Output of a DFT surrogate for known or invented materials.

molybdenum(110) contact on trigonal lanthanum oxide (01-11) | ML-r2SCAN+rVV10 with HSE06 band edges (remark: this method failed a lab check) | electron barrier 1.56 eV
palladium(111)/single-layer WSSe (Se side down) junction | ML-r2SCAN+rVV10 | unrelaxed work of separation 1.16 J/m²